Values estimated by a neural network for possibly hypothetical materials.

When monolayer Bi2Te3 on W(111) is calculated with ML-r²SCAN+rVV10, the work of separation without relaxation is 3.15 J/m².
We ran ML-r²SCAN+rVV10 on HfSe2 monolayer contacted by ZrC(100) and found that its work of separation without relaxation is 0.69 J/m².
We ran ML-r²SCAN+rVV10 on WSSe monolayer (Se side down) contacted by TiC(100) and found that its work of separation without relaxation is 0.42 J/m².
We ran ML-r²SCAN+rVV10 on monolayer Bi2Se3 on NbC(100) and found that its work of separation without relaxation is 0.66 J/m².
We ran ML-r²SCAN+rVV10 on monolayer PtTe2 on Sn(101) and found that its work of separation without relaxation is 0.53 J/m².
We ran ML-r²SCAN+rVV10 on monolayer WSi2N4 on TiN(110) and found that its work of separation without relaxation is 0.68 J/m².
We ran ML-r²SCAN+rVV10 on monolayer h-BN on ZrSiTe and found that its work of separation without relaxation is 0.25 J/m².
We ran ML-r²SCAN+rVV10 on WSSe monolayer (Se side down) contacted by IrTe2 and found that its work of separation without relaxation is 0.31 J/m².
We ran ML-r²SCAN+rVV10 on monolayer SnSe on ZrSiSe and found that its work of separation without relaxation is 0.38 J/m².
When antimonene monolayer contacted by Nb2CS2 is calculated with ML-r²SCAN+rVV10, the work of separation without relaxation is 0.30 J/m².
When monolayer arsenene on AuIn2(111) is calculated with ML-r²SCAN+rVV10, the work of separation without relaxation is 0.49 J/m².
When MoS2 monolayer contacted by PdTe2 is calculated with ML-r²SCAN+rVV10, the work of separation without relaxation is 0.28 J/m².
When monolayer MoSSe (Se side down) on In(101) is calculated with ML-r²SCAN+rVV10, the work of separation without relaxation is 0.44 J/m².
We ran ML-r²SCAN+rVV10 on WSSe monolayer (Se side down) contacted by HfTe2 and found that its work of separation without relaxation is 0.27 J/m².
When BiOCl monolayer contacted by AuIn2(111) is calculated with ML-r²SCAN+rVV10, the work of separation without relaxation is 0.27 J/m².
We ran ML-r²SCAN+rVV10 on PbI2 monolayer contacted by NiAl(110) and found that its work of separation without relaxation is 0.23 J/m².